Estimates for ideal, clean interfaces

ML-predicted r2SCAN+rVV10 gives a film of P6/mmm MgB2(10-10) on I4/mmm ZrH2(101) a work of separation of 4.26 J/m². ML-predicted r2SCAN+rVV10 gives P4/nmm PrOBr(001) on P63/m PrBr3(10-11) a work of separation of 0.27 J/m². ML-predicted r2SCAN+rVV10 predicts that a film of P6_3/mmc PtSn(10-10) on P6_3/m Nb3S4(11-20) has a work of separation of 0.78 J/m². ML-predicted r2SCAN+rVV10 gives Fm-3m NbC(100) on P-3m1 TiTe2(0001) a work of separation of 0.89 J/m². ML-predicted r2SCAN+rVV10 gives a film of P-62m Pd2Ge(10-10) on P2_1/c Bi2O3(010) (remark: this method failed a lab check: work of separation) a work of separation of 0.7 J/m². ML-predicted r2SCAN+rVV10 gives P4/mmm TiAl(001) on P-3m1 MgBr2(0001) (remark: this method failed a lab check: work of separation) a work of separation of 0.26 J/m². ML-predicted r2SCAN+rVV10 gives I41/amd Mo2N(001) on Fd-3m MgCu2(100) a work of separation of 2.82 J/m². ML-predicted r2SCAN+rVV10 gives a film of P4/mbm V3B2(201) on P-4m2 AlGaAs2(001) [zincblende (100)] (remark: this method failed a lab check: work of separation) a work of separation of 2.23 J/m². ML-predicted r2SCAN+rVV10 predicts that I4/mmm In(101) on R-3 MgPSe3(0001) (remark: this method failed a lab check: work of separation) has a work of separation of 0.35 J/m². ML-predicted r2SCAN+rVV10 predicts that P4/mmm BaNb4O6(001) on I-42m Cu2CdGeTe4(110) (remark: this method failed a lab check: work of separation) has a work of separation of 0.74 J/m². ML-predicted r2SCAN+rVV10 gives a film of P-62m Pt2Ge(11-21) on I4_1md TaP(101) a work of separation of 3.19 J/m². ML-predicted r2SCAN+rVV10 predicts that a film of Pm-3m TbHg(100) on Fd-3m YNi2(110) has a work of separation of 3.24 J/m². ML-predicted r2SCAN+rVV10 predicts that a film of P-3m1 MgBr2(0001) on P2_1/c LaVO4(010) has a work of separation of 0.19 J/m². ML-predicted r2SCAN+rVV10 predicts that a film of P4/mmm CuAu(110) on I4/mmm WSi2(110) has a work of separation of 3.03 J/m². ML-predicted r2SCAN+rVV10 gives Im-3m Cs(110) on Fm-3m TaN(100) a work of separation of 0.42 J/m². ML-predicted r2SCAN+rVV10 gives a film of Fm-3m Pt(100) on Fd-3m NdPt2(111) a work of separation of 4.62 J/m².